Predictions of a model fitted to DFT for known or invented materials (not calculations).

[ML-r²SCAN+U] Sr4MnTiO8 [Cmmm] (remark: without LO-TO splitting): highest optical phonon frequency at Γ = 747 cm-1
[ML-r2SCAN] NiSn(PO4)2 [P21/m] (remark: without LO-TO splitting): highest optical phonon frequency at Γ = 1228 cm-1
[ML-r²SCAN+rVV10] Ra2AuAs [Fm-3m] (remark: without LO-TO splitting): highest optical phonon frequency at Γ = 105 cm-1
[ML-r²SCANh] B2O5 [P21212] (remark: without LO-TO splitting): highest optical phonon frequency at Γ = 1657 cm-1
[ML-r²SCAN+rVV10] Mg4OSe3 [R3m] (remark: without LO-TO splitting): highest optical phonon frequency at Γ = 497 cm-1
[ML-r2SCAN] Bi24V2O41 [P222] (remark: without LO-TO splitting): highest optical phonon frequency at Γ = 808 cm-1
[ML-r2SCAN] ZnGeAsSb [Cc] (remark: without LO-TO splitting): highest optical phonon frequency at Γ = 260 cm-1
[ML-r²SCAN+U] Li4FeCr3O8 [Cc] (remark: without LO-TO splitting): highest optical phonon frequency at Γ = 658 cm-1
[ML-r2SCAN] Tl2As2S6 [Immm] (remark: without LO-TO splitting): highest optical phonon frequency at Γ = 462 cm-1
[ML-r2SCAN] MnZnNiF6 [C2/m] (remark: without LO-TO splitting): highest optical phonon frequency at Γ = 497 cm-1
[ML-r²SCAN+rVV10] AsPS3 [R-3m] (remark: without LO-TO splitting): highest optical phonon frequency at Γ = 551 cm-1
[ML-r²SCAN+U] UMo5O16 [P2] (remark: without LO-TO splitting): highest optical phonon frequency at Γ = 923 cm-1
[ML-r²SCAN+U] MnSO3·3H2O [P21/c] (remark: without LO-TO splitting): highest optical phonon frequency at Γ = 3747 cm-1
[ML-r2SCAN] Sc2InAlSe2P2 [C2] (remark: without LO-TO splitting): highest optical phonon frequency at Γ = 406 cm-1
[ML-r2SCAN] SmIrPO [P4/nmm] (remark: without LO-TO splitting): highest optical phonon frequency at Γ = 552 cm-1
[ML-r²SCAN+U] Sr2ScWO6 [P-1] (remark: without LO-TO splitting): highest optical phonon frequency at Γ = 829 cm-1
[ML-r²SCAN+U] SmSO4 [I4122] (remark: without LO-TO splitting): highest optical phonon frequency at Γ = 1115 cm-1
[ML-r2SCAN] Y9Si5 [P63/m] (remark: without LO-TO splitting): highest optical phonon frequency at Γ = 287 cm-1
[ML-r2SCAN] C14H20O6 [P-1] (remark: without LO-TO splitting): highest optical phonon frequency at Γ = 3202 cm-1
[ML-r2SCAN] YZr3Pt4Sn3Sb [P-43m] (remark: without LO-TO splitting): highest optical phonon frequency at Γ = 213 cm-1
[ML-r²SCAN+rVV10] Ca4SnAs4 [P4122] (remark: without LO-TO splitting): highest optical phonon frequency at Γ = 248 cm-1
[ML-r2SCAN] Ca2FeMo3O12 [I41/a] (remark: without LO-TO splitting): highest optical phonon frequency at Γ = 915 cm-1
[ML-r2SCAN] SrTeO4 [P21/c] (remark: without LO-TO splitting): highest optical phonon frequency at Γ = 792 cm-1
[ML-r²SCAN+rVV10] Bi2Sb3As4S9 [C2/m] (remark: without LO-TO splitting): highest optical phonon frequency at Γ = 351 cm-1